Crystal, Symmetry, Functional, Static permittivity
SiO₂(SO₃), "Cc, no. 9", ML-DFT (r2SCAN), 5.74
SnMoO4, I41md, ML-r2SCAN+U and HSE06, 16.6
BaPdSeO₆, "P312, no. 149", ML-DFT (r2SCAN), 10.9
Au2PoS2, C2/m, ML-r2SCAN and r2SCAN+rVV10, 12.9
MgTiSb2F12, P3, ML-r2SCAN and r2SCAN+rVV10, 11.8
Ba₂SrWN₄, "P6₃/mcm, no. 193", ML-DFT (r2SCAN), 15.8
Sr₂CdMoO₆, "P2₁/c, no. 14", ML-DFT (r2SCAN), 28.1
Ra₂GdNbO₆, "Fm-3m, no. 225", ML-r2SCAN+U and HSE06, 51.4